Compound  Symmetry  Theory  ΔE to next CB (same spin) [eV]
C32H28Mo3N6O10  P-1  ML-r²SCAN+rVV10  0.02